Sr2MnSiO6 in R-3, No. 148 / ML-r2SCAN+U / isochoric specific heat at 298 K 0.53 J/(g K)
Sc2Zr6Au in P42/mnm / ML-r2SCAN / colour CIELAB (L*) 81
KNdS2 (0001) deposited on gallium arsenide (110) / ML-r2SCAN+rVV10 / shortest distance across 3.4 Å
ScCu in Pm-3m, No. 221 / ML-r2SCAN / magnetisation 0.04 T
FeC4N10H10Br2 in P-1, No. 2 / ML-r2SCAN+rVV10 / net moment 0.00 μB per atom
Ho3InSi4O14 in P21/c, No. 14 / ML-r2SCAN shifted to the HSE06 gap / refractive index at 589 nm 1.8
Cs6CdF8 in R-3 / ML-DD-r2SCANH with spin-orbit coupling / excess of the least direct gap over the band gap by DD-r2SCANH 0.03 eV
YPtSi2 in Cmcm, No. 63 / ML-r2SCAN / density 7.8 g/cm³
YIn2 in Cmcm, No. 63 / ML-r2SCAN / universal anisotropy index 0.3
TmCoGa2 in Cmcm, No. 63 / ML-r2SCAN / sunlight absorbed by an opaque piece 44 %
C40H24F4N2O8Rh2 in P-1, No. 2 / ML-r2SCAN+SOC / valence spin splitting 0.0 meV
La3Th2P3C2S20 in I41/acd, No. 142 / ML-r2SCAN+rVV10 / predicted least direct gap slope with log volume -0.2 eV